{"formula": "SnIrRh2", "sg": "R-3m, No. 166", "xc": "ML-DFT (r2SCAN)", "imaginary dielectric function ε_2 (interband only) at 1 eV": 41.7}
{"formula": "TaNb6Ga", "sg": "Pm-3", "xc": "ML-DFT (r2SCAN)", "imaginary dielectric function ε_2 (interband only) at 1 eV": 71}
{"formula": "La2Ge3Tl2", "sg": "C2/m, No. 12", "xc": "ML-DFT (r2SCAN)", "imaginary dielectric function ε_2 (interband only) at 1 eV": 34.6}
{"formula": "Zr2AuS4", "sg": "Fd-3m, No. 227", "xc": "ML-DFT (r2SCAN)", "imaginary dielectric function ε_2 (interband only) at 1 eV": 2.64}